At the ML-r²SCANh level, Sr2PoO [#129] shows an estimated energy band gap of 2.72 eV.
At the ML-r2SCAN meta-GGA level, CsHP2O6 [P-1] shows an estimated energy band gap of 6.19 eV.
According to ML-r2SCAN meta-GGA, Sr2Rh4Mg3 [#64] has an estimated energy band gap of 0.00 eV.
At the ML-r²SCAN+U level, CaMnF6 [#143] shows an estimated energy band gap of 3.79 eV.